Surrogate-model predictions

magnesium monoxide, magnesium-vacancy-assisted migration of magnesium-site niobium, neutral charge state / estimated HSE06 / migration barrier: 3.38 eV
cuprite red copper oxide [Pn3̄m, #224], Nbᵢ diffusion, 4+ charge state / ML-predicted r2SCAN / migration barrier: 0.87 eV
θ-aluminum(III) oxide [C2/m, #12], aluminum-vacancy-assisted migration of aluminum-site tantalum, 1- charge state / estimated r2SCAN / migration barrier: 2.81 eV
indium monophosphide, Auᵢ diffusion, 1- charge state / ML-predicted HSE06 / migration barrier: 0.87 eV